Estimated by a model fitted to DFT

wurtzite GaN, Li atom at an interstitial site beside Ti replacing a Ga atom by ML-HSE06 → association energy for Ti_Ga(0) + Li_i(+1) → Ti_Ga–Li_i(+1) 0.16 eV
quartz-type GeO2, Nb substituting for Ge immediately neighbouring substitutional K on the Ge site by surrogate HSE06 → binding energy (attraction positive) for K_Ge(-2) + Nb_Ge(+1) → K_Ge–Nb_Ge(-1) 1.88 eV
HfSiO4 [I41/amd], complex of Mg occupying one Si site and substitutional Mg on the Si site at nearest-neighbour separation by estimated HSE06 → defect-pair binding energy for Mg_Si(0) + Mg_Si(+1) → Mg_Si–Mg_Si(+1) 1.65 eV
HfZrO4 [Pc], nearest-neighbour configuration of a single S atom replacing O and the Li interstitial, an ordered alloy by ML-HSE06 → binding energy (positive if they attract) (S_O(0) + Li_i(+1) → S_O–Li_i(+1)) 0.13 eV
cubic Sc2O3, Sb_Sc substitution next to a F_i interstitial by estimated HSE06 → binding energy (positive if they attract) (between neutral defects) 2.19 eV
cubic Y2O3, C on O's site next to Ca on Y's site by ML-HSE06 → energy gain upon C_O(+2) + Ca_Y(-1) → C_O–Ca_Y(+1) 1.12 eV
wurtzite AlN [P63mc], complex of a Sn_Al substitution and a N vacancy by ML-HSE06 → fixed-charge binding energy (q = -2) 2.97 eV
bixbyite In2O3 [Ia-3], Be on the In sublattice adjacent to the O vacancy by ML-HSE06 → complex binding energy, Be_In(0) + v_O(+2) → Be_In–v_O(+2) 1.12 eV
diamond, missing C atom paired with interstitial Ni by surrogate HSE06 → binding energy when E_F lies at the conduction band's bottom 5.5 eV
crystalline InGaZnO4, with Ga and Zn ordered in rows, Zn monovacancy as a nearest neighbour of the Cd_In substitutional defect by estimated HSE06 → binding energy, neutral complex from neutral partners 1.21 eV
zircon, ZrSiO4, nearest-neighbor pair of substitutional Re on the Zr sublattice and a F atom occupying an O site by ML-predicted HSE06 → energy released by the reaction F_O(-1) + Re_Zr(-1) → F_O–Re_Zr(-2) 0.77 eV
cubic InP [F-43m], 1NN complex of Cd substituting for In with one Ge atom in place of a host In atom by surrogate HSE06 → binding energy with pair and constituents neutral 1.67 eV
anatase (TiO2), Si-on-O substitution adjacent to the Ca-on-Ti substitution by ML-predicted HSE06 → complex binding energy for total charge -2 0.23 eV
wurtzite BeO [P63mc], complex of La occupying one Be site and a single Se atom replacing O at nearest-neighbour separation by ML-predicted HSE06 → binding energy (positive if they attract) (between neutral defects) 1.27 eV
β-Ga2O3, Al on Ga's site next to interstitial C by ML-estimated HSE06 → binding energy (positive if they attract) (Al_Ga(0) + C_i(0) → Al_Ga–C_i(0)) 0.08 eV
4H-SiC, Ag_Si-S_Si pair by ML-estimated HSE06 → complex binding energy, Ag_Si(-1) + S_Si(+2) → Ag_Si–S_Si(+1) 1.44 eV
diamond cubic Si, B on Si's site next to Cl on Si's site by estimated HSE06 → binding energy with the Fermi level at the valence band's top 1.38 eV
BN [F-43m], F_i-F_i complex by ML-estimated HSE06 → binding energy (positive if they attract) (F_i(0) + F_i(+1) → F_i–F_i(+1)) 2.36 eV
SiGe, ordered as zinc blende (the real alloy is random), nearest-neighbour pair of one Be atom in place of a host Ge atom and the In-on-Si substitution by ML-estimated HSE06 → binding energy in the neutral charge state 0.1 eV
corundum (Al2O3), Li_Al substitution beside Fe replacing an Al atom by ML-HSE06 → association energy for Fe_Al(0) + Li_Al(-1) → Fe_Al–Li_Al(-1) 0.94 eV
hexagonal La2O3 [P-3m1], complex of a Cu_La substitution and an yttrium atom occupying a lanthanum site by ML-HSE06 → binding energy (positive if they attract) (between neutral defects) 0.28 eV
monoclinic HfO2 [P21/c], Cr interstitial with the O monovacancy as its nearest neighbour by ML-predicted HSE06 → pair binding energy for a Fermi level at the host's own trapped hole's level -1.37 eV
fluorite CaF2, Cl occupying one F site with one As atom in place of a host F atom as its nearest neighbour by ML-estimated HSE06 → pair binding energy at total charge +3 1.73 eV
quartz (SiO2) [P3221], Na substituting for Si next to an Y atom occupying a Si site by ML-HSE06 → complex binding energy, Na_Si(-1) + Y_Si(-1) → Na_Si–Y_Si(-2) 1.19 eV